Surrogate-model predictions

{"compound": "o-hafnium(IV) oxide", "space_group": "Pca21", "system": "Ca–Fe defect pair (Ca_Hf–Fe_Hf)", "method": "surrogate HSE06", "binding energy of the complex for Fermi level at the host's own trapped hole's level (positive means attraction) [eV]": 0.51}
{"compound": "wurtzite aluminium nitride", "space_group": "P63mc", "system": "B–Mo defect pair (B_Al–Mo_Al)", "method": "ML-estimated HSE06", "binding energy of the complex for B_Al[0] + Mo_Al[0] -> (B_Al-Mo_Al)[0] (positive means attraction) [eV]": 0.34}
{"compound": "baddeleyite (zirconium(IV) oxide)", "system": "Al–Cr defect pair (Al_Zr–Cr_i)", "method": "ML-estimated HSE06", "binding energy of the complex for Al_Zr[−] + Cr_i[0] -> (Al_Zr-Cr_i)[−] (positive means attraction) [eV]": 0.67}
{"compound": "hexagonal gallium mononitride", "system": "C–Cl defect pair (C_N–Cl_N)", "method": "estimated HSE06", "binding energy of the complex for neutral pair from neutral constituents (positive means attraction) [eV]": 3.11}
{"compound": "2H-WS2", "space_group": "P63/mmc", "system": "B on W's site next to Ti on W's site", "method": "surrogate HSE06", "binding energy of the complex for B_W[−] + Ti_W[0] -> (B_W-Ti_W)[−] (positive means attraction) [eV]": 0.43}
{"compound": "beta-trisilicon tetranitride", "space_group": "P63/m", "system": "Fe–H defect pair (Fe_Si–H_i)", "method": "ML-predicted HSE06", "binding energy of the complex for neutral pair from neutral constituents (positive means attraction) [eV]": 3.91}
{"compound": "InGaZnO4", "space_group": "P2/m", "system": "As on Ga's site next to Be on Zn's site, an ordered alloy", "method": "ML-estimated HSE06", "binding energy of the complex for Fermi level at the conduction band minimum (positive means attraction) [eV]": 0.16}
{"compound": "sapphire (aluminum(III) oxide)", "system": "C–vacancy defect pair (C_O–V_Al)", "method": "ML-predicted HSE06", "binding energy of the complex for C_O[−] + V_Al[3−] -> (C_O-V_Al)[4−] (positive means attraction) [eV]": -1.29}